Q: What does ML-HSE06 give for Al on Hf's site in Hf7ZrO16 (space group P-1) (remark: further charges may be stable)?
A: The transition level below conduction band (0/-1) is 4.56 eV.

Q: What does ML-r2SCAN with HSE06 band edges give for a C atom occupying a P lattice site in tetragonal GeP2Zn (space group I-42d) (remark: further charges may be stable)?
A: The transition level below conduction band (0/-1) is 1.87 eV.

Q: What does ML-r2SCAN with HSE06 band edges give for Be on the K site in tetragonal BeH4K2 (space group I4/mmm) (remark: further charges may be stable)?
A: The transition level below conduction band (0/-1) is 1.09 eV.

Q: What does ML-r2SCAN with HSE06 band edges give for Mg on In's site in In2O3 (space group Pbcn) (remark: further charges may be stable)?
A: The transition level below conduction band (0/-1) is 1.48 eV.

Q: What does ML-HSE06 give for a Te atom occupying a P lattice site in tetragonal MgP2Si (space group I-42d) (remark: further charges may be stable)?
A: The transition level below conduction band (0/-1) is 0.01 eV.

Q: What does ML-r2SCAN with HSE06 band edges give for a Sc atom occupying a Mg lattice site in tetragonal CaMg4S5 (space group I-4m2) (remark: further charges may be stable)?
A: The transition level below conduction band (0/-1) is 0.16 eV.

Q: What does ML-r2SCAN with HSE06 band edges give for a Li atom occupying a Sr lattice site in tetragonal AsFHgSr (space group P4/nmm) (remark: further charges may be stable)?
A: The transition level below conduction band (0/-1) is 0.89 eV.

Task: estimate the ML-HSE06 result for Nb on Mo's site in YMo2SbO9 (space group C2/c) (remark: further charges may be stable).
Answer: transition level below conduction band (0/-1) 2.90 eV

Task: estimate the ML-HSE06 result for C on Sb's site in TaRuSb (space group F-43m) (remark: further charges may be stable).
Answer: transition level below conduction band (0/-1) 0.71 eV

Task: estimate the ML-DD-RSH-CAM result for a N atom occupying an O lattice site in monoclinic K3O3SV (space group P21/m) (remark: further charges may be stable).
Answer: transition level below conduction band (0/-1) 2.98 eV

Q: What does ML-HSE06 give for an Al atom occupying a Zr lattice site in monoclinic Bi2O6PdZr (space group C2) (remark: further charges may be stable)?
A: The transition level below conduction band (0/-1) is 2.17 eV.

Task: estimate the ML-DD-RSH-CAM result for a H interstitial in monoclinic As2MgO4 (space group P21/c) (remark: further charges may be stable).
Answer: transition level below conduction band (0/-1) 1.76 eV

Task: estimate the ML-r2SCAN+rVV10 with HSE06 band edges result for As on Te's site in Ra2GeTe2Se2 (space group P21/m) (remark: further charges may be stable).
Answer: transition level below conduction band (0/-1) 0.90 eV

Q: What does ML-HSE06 give for a Gd atom occupying a Hf lattice site in rhombohedral Ca2Hf7O16 (space group R-3) (remark: further charges may be stable; 4f levels left out)?
A: The transition level below conduction band (0/-1) is 5.09 eV.

Q: What does ML-HSE06 give for a F atom occupying an O lattice site in rhombohedral OPYZn (space group R-3m) (remark: further charges may be stable)?
A: The transition level below conduction band (0/-1) is 0.28 eV.

Task: estimate the ML-r2SCAN+rVV10 with HSE06 band edges result for a P atom occupying a Se lattice site in rhombohedral Ge2SeTe (space group R3m) (remark: further charges may be stable).
Answer: transition level below conduction band (0/-1) 0.41 eV

Q: What does ML-HSE06 give for a N atom occupying a Se lattice site in trigonal Ca3S2Se (space group P-3m1) (remark: further charges may be stable)?
A: The transition level below conduction band (0/-1) is 1.91 eV.

Task: estimate the ML-r2SCAN with HSE06 band edges result for a N atom occupying a S lattice site in tetragonal S3Sr (space group P-421m) (remark: further charges may be stable).
Answer: transition level below conduction band (0/-1) 0.94 eV

Q: What does ML-r2SCAN+rVV10 with HSE06 band edges give for a Fe atom occupying an Y lattice site in monoclinic In3Sc2Se6Y (space group C2/m) (remark: further charges may be stable)?
A: The transition level below conduction band (0/-1) is 0.77 eV.

Q: What does ML-DD-RSH-CAM give for C on As's site in BeCdSn2As4 (space group I-4) (remark: further charges may be stable)?
A: The transition level below conduction band (0/-1) is 0.85 eV.

Task: estimate the ML-r2SCAN with HSE06 band edges result for an O self-interstitial in monoclinic O3Rb2Ti (space group C2/c) (remark: further charges may be stable).
Answer: transition level below conduction band (0/-1) 2.45 eV

Task: estimate the ML-r2SCAN+rVV10 with HSE06 band edges result for a Pt atom occupying an In lattice site in orthorhombic Al4InSb5 (space group Imm2) (remark: further charges may be stable).
Answer: transition level below conduction band (0/-1) 1.03 eV

Q: What does ML-r2SCAN with HSE06 band edges give for Zn on Se's site in ZnBe3Se4 (space group P-43m) (remark: further charges may be stable)?
A: The transition level below conduction band (0/-1) is 1.01 eV.

Task: estimate the ML-DD-RSH-CAM result for a Th atom occupying a Ge lattice site in cubic GeMg2 (space group Fm-3m) (remark: further charges may be stable).
Answer: transition level below conduction band (0/-1) 0.01 eV